Approximate values from a learned model for materials that may not exist:

formula & space group & theory & Debye temperature θD [K] \\
\hline
YVS3 & Pnma & ML-r²SCAN & 410 \\
orthorhombic Y2AgB & Amm2 & ML-r²SCAN & 276 \\
tetragonal Be3Cd3Fe18O32 & P41 & ML-r2SCAN+U & 555 \\
monoclinic Y3Au4Al7 & C2/m & ML-r²SCAN & 348 \\
tetragonal BiCu2InSe4 & I-42m & ML-r2SCAN+rVV10 & 121 \\
CaMg2GeMn & P63/m & ML-r²SCAN & 377 \\
monoclinic CaHfGe2S7 & C2 & ML-r²SCAN & 254 \\
monoclinic Ba5(RbO4)2(WO4)W & Pm & ML-r²SCAN & 263 \\
tetragonal LaNiPtMg & I4cm & ML-r²SCAN & 212 \\
monoclinic RbCa(CO3)F & C2/m & ML-r²SCAN & 364 \\
triclinic Mg4TiN4 & P-1 & ML-r²SCAN & 715 \\
InGa4CuNi8 & Pmmm & ML-r²SCAN & 365 \\
hexagonal NdBiOsO5 & P63/mmc & ML-r²SCAN & 329 \\
rhombohedral HoBiTe3 & R3m & ML-r²SCAN & 161 \\
cubic CuNiSc4S8 & F-43m & ML-r²SCAN & 365 \\
cubic Zn2Ti3O8 & - & ML-r2SCAN+U & 520 \\
monoclinic TiZr2N2 & C2/c & ML-r²SCAN & 572 \\
La2MnHfC & P4/mmm & ML-r²SCAN & 276 \\
Zr5Ti2Mn18Nb3V2 & P4/nbm & ML-r²SCAN & 415 \\
hexagonal GdNiMg & P-62m & ML-r²SCAN & 247 \\
tetragonal HfInZn4 & P4/mmm & ML-r²SCAN & 284 \\
hexagonal AuIrO2 & P63/mmc & ML-r²SCAN & 279 \\
tetragonal Sc2Be2In3Si2Ni3 & P4mm & ML-r²SCAN & 391 \\
tetragonal Ca4CoPd3 & P4/mmm & ML-r²SCAN & 262 \\